# A fitted model's guesses for known or invented materials

formula & symmetry & system & functional & remark & result \\
\hline
orthorhombic Cd$_{3}$SeS$_{2}$ & Fdd2 & palladium substituting for sulfur (Pd$_{S}$), growth conditions most conducive to defect formation & ML-r²SCAN+rVV10 with HSE06 band edges & further charges may be stable & formation energy with Fermi level in mid gap 1.8 eV \\
tetragonal Cu$_{2}$MnHfS$_{4}$ & I$\bar{4}$2m & interstitial hydrogen atom (H$_{i}$) & an ML model of the study of a defect (r²SCAN+rVV10, against HSE06's band edges) & further charges may be stable & defect's formation energy in mid-gap, under the growth that favours it 1.8 eV \\